Machine-learning estimates for real and hypothetical materials

We ran ML-r2SCAN+rVV10 on Nb6Tl15Ag12Te12S8 (space group C2/m) and found that its Drude plasma frequency is 1.24 eV.
We ran ML-r2SCAN on tetragonal Al4 Pt5 Sr1 (space group No. 123) and found that its Drude plasma frequency is 5.64 eV.
When monoclinic B2 Ge1 Pt8 (space group No. 12) is calculated with ML-r2SCAN, the Drude plasma frequency is 4.23 eV.
We ran ML-r2SCAN, from the Fermi surface on tetragonal Al1 Fe4 Ge1 Mg1 Si1 (space group No. 89) and found that its direction-averaged plasma frequency is 2.12 eV.
When rhombohedral Al4 Mn1 Ni3 (space group No. 166) is calculated with ML-r2SCAN, the Drude plasma frequency is 4.65 eV.
When monoclinic Ag2 In1 Pt1 Sr8 (space group No. 10) is calculated with ML-r2SCAN, the Drude plasma frequency is 2.12 eV.
When MgSrCuZn (space group R-3m) is calculated with ML-r2SCAN+rVV10, the Drude plasma frequency is 5.32 eV.
We ran ML-r2SCAN+rVV10 on rhombohedral La8 Nb4 O1 V3 (space group No. 166) and found that its Drude plasma frequency is 2.16 eV.
When orthorhombic Ca2 In1 Sn1 (space group No. 38) is calculated with ML-r2SCAN, the Drude plasma frequency is 2.68 eV.
We ran ML-r2SCAN on triclinic Ba3 Ga2 Mg1 Y6 Zn3 (space group No. 2) and found that its Drude plasma frequency is 1.49 eV.
When Sr2La2Pt3C5 (space group C2/m) is calculated with ML-r2SCAN, the Drude plasma frequency is 2.42 eV.
When tetragonal B2 Ti2 W1 (space group No. 127) is calculated with ML-r2SCAN, the Drude plasma frequency is 4.89 eV.